These calculated values have been blurred a little, so none is exact

approximate HSE06 predicts that the Sn_Ga substitutional defect and one Zn atom in place of a host Ga atom on neighbouring sites in beta-Ga2O3 (space group C2/m) has an energy released by the reaction Sn_Ga(+1) + Zn_Ga(-1) → Sn_Ga–Zn_Ga(0) of 0.53 eV. approximate r2SCAN predicts that W on interstitial sites, q = +2 in bulk hexagonal BN (unpaired electrons: 2) has a migration barrier (within the (0 0 1) plane) of 1.89 eV. approximate HSE06 gives Al on Ge's site next to a vacancy of Ge in diamond-cubic Ge (space group Fd-3m) (remark: Al_Ge–v_Ge(-2) may not be converged) a binding energy, neutral complex from neutral partners of 0.94 eV. approximate HSE06 predicts that Zr on Al's site next to Zr on Al's site in α-Al2O3 has a complex binding energy with E_F at the conduction band's bottom of 1.95 eV.